| Compound | Symmetry | Method | Band strength A of the most intense IR absorption [km/mol] |
|---|---|---|---|
| orthorhombic CsCu2PS4 | Pmn21 | ML-r2SCAN+rVV10 and r2SCAN | 448 |
| monoclinic Ac2AlN3 | C2/c | ML-DFT (r2SCAN) | 1357 |
| tetragonal Li2Y2CrCuO7 | I4mm | ML-r2SCAN+U and HSE06 | 2166 |
| Zn2Pt3O8 | C2/m | ML-r2SCAN+U and HSE06 | 1458 |